Estimated by a model fitted to DFT

| Compound | Space group | System | Functional | Remark | Result |
|---|---|---|---|---|---|
| Si2N2O | Cmc21 | Ca on Si's site next to a vacancy of Si | estimated HSE06 | shallow levels aren't counted | location of ε(-2/-4) above the valence band edge 3.92 eV |
| theta-Al2O3 | C2/m | Re_Al-Sc_Al complex | ML-HSE06 | shallow levels aren't counted | transition level above valence band (+2/+1) 2.29 eV |
| HfO2 | Pca21 | one Si atom in place of a host O atom and one B atom in place of a host Hf atom side by side | surrogate HSE06 | shallow levels aren't counted | (+5/+3) level measured from the valence band maximum 2.36 eV |
| rutile TiO2 | - | 1NN complex of the W-on-Ti substitution with the O vacancy | ML-predicted HSE06 | shallow levels aren't counted | position of the +3/+2 level above the VBM 2.87 eV |
| zinc-blende GaAs | F-43m | F on As's site next to S on As's site | ML-estimated HSE06 | shallow levels aren't counted | (+1/-1) level measured from the valence band maximum 1.03 eV |
| rhombohedral LaAlO3 | - | bromine in place of one oxygen atom next to interstitial lithium | surrogate HSE06 | shallow levels aren't counted | transition level above valence band (+4/+2) 0.27 eV |
| hexagonal La2O3 | - | Be on the La sublattice with the Fe-on-La substitution as its nearest neighbour | estimated HSE06 | shallow levels aren't counted | +2/+1 level, VBM-referenced 0.88 eV |
| alpha-quartz GeO2 | P3121 | one C atom in an interstitial position immediately neighbouring substitutional Hf on the Ge site | ML-HSE06 | shallow levels aren't counted | transition level above valence band (0/-2) 4.86 eV |
| wurtzite GaN | P63mc | nearest-neighbor pair of interstitial sodium and carbon at a gallium site | estimated HSE06 | shallow levels aren't counted | thermodynamic charge transition level (+2/0) from the valence band 2.82 eV |
| monoclinic ZrO2 | P21/c | K on the Zr site paired with a Ti atom occupying a Zr site | ML-estimated HSE06 | shallow levels aren't counted | transition level for -3/-4 relative to the VBM 4.63 eV |
| Hf0.5Zr0.5O2 in hafnia's polar orthorhombic form, with Hf and Zr in alternate (001) planes | - | Ti on the Hf sublattice and one N atom in an interstitial position on neighbouring sites | ML-HSE06 | shallow levels aren't counted | +1/-1 thermodynamic level (from VBM) 2.65 eV |
| fluorite CaF2 | - | P occupying one Ca site and Ag on the Ca sublattice on neighbouring sites | surrogate HSE06 | shallow levels aren't counted | ε(+4/+3) − E_V 0.29 eV |
| diamond cubic Si | Fd-3m | pair made of an interstitial vanadium atom and an interstitial vanadium atom | estimated hybrid DFT (HSE06) | shallow levels aren't counted | (+1/+2) double donor level above the valence band 0.42 eV |
| monoclinic Ga2O3 | - | Be on Ga's site next to Mn on Ga's site | ML-estimated HSE06 | shallow levels aren't counted | position of the +2/+1 level above the VBM 0.36 eV |
| InGaZnO4 | P2/m | complex of a Zn_Ga substitution and a vacancy on the Zn site, an ordered alloy | ML-predicted HSE06 | shallow levels aren't counted | position of the -2/-3 level above the VBM 1.67 eV |
| germanium | - | Fe interstitial adjacent to the Ba-on-Ge substitution | ML-estimated HSE06 | shallow levels aren't counted | (+1/0) level measured from the valence band maximum 0.34 eV |
| 2H-MoS2 | P63/mmc | Cu on the Mo sublattice as a nearest neighbour of substitutional C on the S site | ML-HSE06 | shallow levels aren't counted | ε(-1/-2) referenced to the valence band edge 0.98 eV |
| zinc-blende InP | F-43m | gallium atom occupying a phosphorus site next to nitrogen at a phosphorus site | ML-HSE06 | shallow levels aren't counted | transition level above valence band (0/-1) 0.89 eV |
| bixbyite In2O3 | - | C interstitial and substitutional Ta on the In site on neighbouring sites | surrogate HSE06 | shallow levels aren't counted | transition level above valence band (+6/+4) 1.04 eV |
| zinc-blende SiGe | - | arsenic on the silicon site next to niobium replacing a germanium atom, an ordered alloy | ML-HSE06 | shallow levels aren't counted | ε(+2/+1) − E_V 0.26 eV |
| alpha-quartz SiO2 | P3221 | complex of Al on the Si site and Sb substituting for Si | ML-predicted HSE06 | shallow levels aren't counted | thermodynamic charge transition level (+1/0) from the valence band 0.49 eV |
| wurtzite AlN | P63mc | nearest-neighbour configuration of one N atom in an interstitial position and one Mn atom in place of a host Al atom | ML-predicted HSE06 | shallow levels aren't counted | +1/0 thermodynamic level (from VBM) 1.63 eV |
| BN | F-43m | Ca on B's site next to a vacancy of B | ML-estimated HSE06 | shallow levels aren't counted | thermodynamic charge transition level (0/-1) from the valence band 1.88 eV |
| beta-Si3N4 | - | complex of a single B atom replacing Si and P on the N sublattice at nearest-neighbour separation | estimated HSE06 | shallow levels aren't counted | transition level above valence band (+1/0) 1.65 eV |